Estimated by a model fitted to DFT

Task: estimate the ML-predicted hybrid DFT (HSE06) result for interstitial Cu next to interstitial F in MgO in Fm-3m (remark: shallow levels aren't counted).
Answer: (0/−2) CTL below the CBM 0.33 eV

Task: estimate the surrogate hybrid DFT (HSE06) result for the Lu_Zr–C_O pair in HfZrO4 (HZO) in Pc, #7 (ordered alloy) (remark: shallow levels aren't counted).
Answer: (+5/+3) CTL below the CBM 2.96 eV

Task: estimate the surrogate hybrid DFT (HSE06) result for the F_i–Zr_Ga pair in β-gallium(III) oxide (remark: shallow levels aren't counted).
Answer: (+1/0) CTL below the CBM 3.35 eV

Q: What does surrogate hybrid DFT (HSE06) give for the Ga_P–Ag_In pair in zinc blende indium(III) phosphide (remark: shallow levels aren't counted)?
A: The (+2/0) CTL below the CBM is 0.67 eV.

Task: estimate the estimated hybrid DFT (HSE06) result for the La_Si–Cl_O pair in hafnon (hafnium orthosilicate) (remark: shallow levels aren't counted).
Answer: (+2/+1) CTL below the CBM 6.46 eV

Task: estimate the ML-predicted hybrid DFT (HSE06) result for the Va_Hf–Se_O pair in monoclinic hafnia in P21/c, #14 (remark: shallow levels aren't counted).
Answer: (−2/−4) CTL below the CBM 2.23 eV

Task: estimate the estimated hybrid DFT (HSE06) result for the Li_i–Va_C pair in cubic diamond (carbon) (remark: shallow levels aren't counted).
Answer: (−1/−2) CTL below the CBM 0.43 eV

Task: estimate the estimated hybrid DFT (HSE06) result for the Si_In–Mn_Zn pair in InGaZnO4 (IGZO) in P2/m, #10 (ordered alloy) (remark: shallow levels aren't counted).
Answer: (+3/+2) CTL below the CBM 2.72 eV

Q: What does ML-estimated hybrid DFT (HSE06) give for the K_i–Al_Ce pair in ceria (cerium dioxide) in Fm-3m, #225 (remark: shallow levels aren't counted)?
A: The (+1/0) CTL below the CBM is 2.61 eV.

Q: What does ML-predicted hybrid DFT (HSE06) give for the Va_Al–Ni_Al pair in wurtzite aluminum nitride (remark: shallow levels aren't counted)?
A: The (−1/−2) CTL below the CBM is 3.25 eV.

Q: What does surrogate hybrid DFT (HSE06) give for the N_i–La_Ga pair in gallium antimonide-I (remark: shallow levels aren't counted)?
A: The (+1/−1) CTL below the CBM is 0.56 eV.

Q: What does ML-predicted hybrid DFT (HSE06) give for the Ni_i–Ni_i pair in rutile (titania) (remark: shallow levels aren't counted)?
A: The (+4/+2) CTL below the CBM is 1.67 eV.

Task: estimate the estimated hybrid DFT (HSE06) result for Be on Si's site next to a vacancy of O in alpha-quartz SiO2 in P3221 (remark: shallow levels aren't counted).
Answer: (0/−1) CTL below the CBM 3.26 eV

Q: What does estimated hybrid DFT (HSE06) give for Mo on In's site next to interstitial Ni in bixbyite In2O3 in Ia-3 (remark: shallow levels aren't counted)?
A: The (+1/0) CTL below the CBM is 0.02 eV.

Q: What does ML-estimated hybrid DFT (HSE06) give for the O_i–Cl_Si pair in 4H-silicon carbide in P63mc, #186 (remark: shallow levels aren't counted)?
A: The (−1/−2) CTL below the CBM is 0.02 eV.

Q: What does surrogate hybrid DFT (HSE06) give for the Cu_i–Bi_Si pair in diamond cubic silicon (remark: shallow levels aren't counted)?
A: The (+2/+1) CTL below the CBM is 0.52 eV.